Predictions of a model fitted to DFT for real and hypothetical materials (not calculations):

Calculations on NaSn3SbTe5 in R3m with ML-r2SCAN+rVV10 yield a hole mass of 0.261 m_e.
Calculations on SrCuSbTe3 in P21/m with ML-r2SCAN+rVV10 yield a hole mass of 0.90 m_e.
With ML-r2SCAN+rVV10, we obtain for InGa4As5 in Imm2 a hole mass of 0.36 m_e.
Calculations on CaTi5Rh6Pb6O32 in P2/m with ML-r2SCAN yield a hole mass of 2.94 m_e.